Output of a DFT surrogate (not simulated directly).

ML-r²SCAN predicts that CaIn8CuAu2 (space group Cmme) has an interband ε2 (3 eV) of 8.1. ML-r2SCAN+rVV10 gives potassium zinc oxide (K₃ZnO) (space group #221) a longitudinal sound speed of 3.79 km/s.